A fitted model's guesses for materials that may not exist:

We ran ML-r2SCAN on a-Si-La-O-N (cation ratio Si:La = 79:21, N/(N+O) = 0.12) (remark: a learned potential made the glass) and found that its formation energy is -2.8 eV/atom.

When N substituting for As in Hf$_2$RhIrAs$_2$ in #6 is calculated with ML-HSE06 (remark: further charges may be stable), the transition level above valence band (0/-1) is 0.3 eV.

When a-Ge–As–Sb–Te–Se (33 at.% Ge, 11 at.% As, 13 at.% Sb, 12 at.% Te and 31 at.% Se) is calculated with ML-r2SCAN+D3 (remark: a learned potential made the glass), the formation energy is 0.0 eV/atom.

We ran ML-r2SCAN+rVV10 on the 1L WSe$_2$/Cu$_3$Au (111) interface and found that its unrelaxed work of separation is 0.7 J/m².

When monazite NdPO$_4$ (001) on rhombohedral BaGeF$_6$ (11$\bar{2}$0) is calculated with ML-r2SCAN+rVV10 with HSE06 band edges (remark: 4f levels left out), the valence offset (film less substrate) is 2.4 eV.

We ran ML-r2SCAN on Ba3Al2O5S in P4/mmm and found that its electronic permittivity is 4.0.

When TaCoMgPt in I4mm is calculated with ML-r2SCAN, the predicted band gap is 0.0 eV.

We ran ML-r2SCAN+rVV10 on the (100) surface plane of Sr$_2$Ge$_2$Si in #2 and found that its work function is 3.1 eV.

When AuInSn in #131 is calculated with ML-PBEsol + spin-orbit coupling, the phonon-limited resistivity at 300 K is 13 μΩ cm.

We ran ML-PBEsol on the (111) surface plane of Mo$_3$Fe in #223 and found that its surface energy is 3.3 J/m2.

We ran ML-r2SCAN with HSE06's shift on a-TiTaO$_x$ (Ti:Ta = 74:26) (remark: a learned potential made the glass; this method failed a lab check) and found that its predicted Tauc gap is 4.1 eV.

We ran ML-r2SCAN on Ba$_4$CaTiCu$_3$Mo$_6$O$_{28}$ in #2 and found that its mean electron effective mass is 23 m_e.

We ran ML-r2SCAN on ZrV2P in I4/mmm and found that its bulk modulus is 166 GPa.

When Fm-3m BaF2(111) on I41/amd ZrSiO4(110) is calculated with ML-r2SCAN+rVV10 with HSE06 band edges, the valence offset (film less substrate) is -1.5 eV.

When the (001) surface plane of Cs$_2$MgGeO$_4$ in #7 is calculated with ML-r2SCAN, the ionization energy is 4.0 eV.

When H in an interstitial position in Ba$_3$YScP$_4$ in #146 (in the growth that favours it most) is calculated with ML-r2SCAN+rVV10 with HSE06 band edges (remark: further charges may be stable), the formation energy with Fermi level in mid gap is 0.7 eV.

When amorphous As32Al12S56 is calculated with ML-r2SCAN+D3 (remark: a learned potential made the glass), the formation energy is -0.3 eV/atom.

We ran an ML model of the study of adsorption in HSE06 (starting from r2SCAN+rVV10's structures) on the (010) surface plane of AlNbO$_4$ in #13 and found that its adsorption energy of CO by HSE06 is -0.4 eV.

When V5Si2P2 in Cmce is calculated with ML-r2SCAN, the predicted band gap is 0.0 eV.

We ran ML-r2SCAN on the (11-21) surface of Sc10In3Sb3 in P-62m and found that its surface energy is 1.2 J/m2.

We ran ML-r2SCAN+rVV10 on a film of W (110) on lithiophosphate-type Li$_3$PO$_4$ (010) (remark: this method failed a lab check) and found that its work of separation is 0.7 J/m².

When the Hg–Tl exchange defect in Tl$_3$HgO$_4$ in #221 (charge: 0) is calculated with ML-r2SCAN, the energy to exchange two nearby atoms is 0.1 eV.

When Immm Nb3B4(001) on Fm-3m Ni(100) is calculated with ML-r2SCAN+rVV10 (remark: this method failed a lab check), the work of separation is 4.8 J/m².

We ran ML-r2SCAN on an ErGa$_3$/4H-SiC (0001) Schottky contact and found that its interface energy is 1.4 J/m².